# Values estimated by a neural network for known or invented materials

P-4m2 AlGaAs2(100) [zincblende (110)]/P3_121 GaPO4(10-10) stack by ML-r2SCAN+rVV10 with HSE06 band edges => valence offset (film less substrate) 4.9 eV
Fm-3m CaO(100)/R-3c IrF3(11-20) stack by ML-r2SCAN+rVV10 with HSE06 band edges => valence offset (film less substrate) -0.5 eV
F-43m BeS(100)/I-42d CuGaS2(101) stack by ML-r2SCAN+rVV10 with HSE06 band edges => valence offset (film less substrate) -1.0 eV
P-3m1 SnS2(0001)/Fm-3m BaSe(100) stack, coincidence cell 2 by ML-r2SCAN+rVV10 with HSE06 band edges => valence offset (film less substrate) -1.7 eV
Pm-3m BaSnO3(100) on P212121 Rb2S5(001) by ML-r2SCAN+rVV10 with HSE06 band edges => valence offset (film less substrate) -1.2 eV
R3m GeTe(11-20)/P6_3/mmc Al5C3N(0001) stack, coincidence cell 2 by ML-r2SCAN+rVV10 with HSE06 band edges => valence offset (film less substrate) 0.6 eV
P4_2/m La2Pd2O5(110)/P-3m1 CaMg2N2(0001) stack by ML-r2SCAN+rVV10 with HSE06 band edges => valence offset (film less substrate) -1.3 eV
I-42d AgInSe2(110)/Fm-3m BaSe(100) stack by ML-r2SCAN+rVV10 with HSE06 band edges => valence offset (film less substrate) 0.5 eV
Cm B4C(010) on P4/nmm PrOI(001), fit 2 by ML-r2SCAN+rVV10 with HSE06 band edges (remark: 4f levels left out) => valence offset (film less substrate) 1.2 eV
R-3c Al6Ge5(10-11)/F-43m BeTe(111)B stack, coincidence cell 2 by ML-r2SCAN+rVV10 with HSE06 band edges => valence offset (film less substrate) 0.9 eV
P4_2/nmc HgI2(001)/I-4 ZnIn2Se4(001) stack, coincidence cell 2 by ML-r2SCAN+rVV10 with HSE06 band edges => valence offset (film less substrate) -0.9 eV
P6_3mc BeO(10-10)/P4/nmm AgLaOS(001) stack by ML-r2SCAN+rVV10 with HSE06 band edges => valence offset (film less substrate) -4.0 eV
P42/nmc Zn3P2(001) on I41/amd YPO4(110) by ML-r2SCAN+rVV10 with HSE06 band edges => valence offset (film less substrate) 5.3 eV
R-3m CaCN2(11-20)/Fm-3m CaF2(110) stack by ML-r2SCAN+rVV10 with HSE06 band edges => valence offset (film less substrate) 4.4 eV
C2/c Al2Ge2O7(110)/Pmc2_1 InGaN2(100) [wurtzite (11-20)] stack by ML-r2SCAN+rVV10 with HSE06 band edges => valence offset (film less substrate) -2.3 eV
Fm-3m PbF2(110)/P2_1/c Ca3WO6(010) stack by ML-r2SCAN+rVV10 with HSE06 band edges => valence offset (film less substrate) -0.5 eV